Rough figures, taken from calculations and perturbed at random

approximate HSE06 predicts that a H atom at an interstitial site beside a Sr atom occupying a Hf site in polar orthorhombic HfO2 has a binding energy of the neutral pair of 5 eV.
approximate HSE06 gives Si on Al's site next to Si on Al's site in θ-Al2O3 a binding energy (positive if they attract) (Si_Al(-1) + Si_Al(+1) → Si_Al–Si_Al(0)) of 0.88 eV.
approximate HSE06 gives substitutional Sb on the Si site and the N-on-Si substitution on neighbouring sites in silicon a neutral complex dissociation energy of 1.75 eV.
approximate HSE predicts that Be on Si's site next to vanadium (V, which isn't a vacancy) on Si's site in 4H-SiC [P63mc] has a binding energy (positive if they attract) (between neutral defects) of 1.97 eV.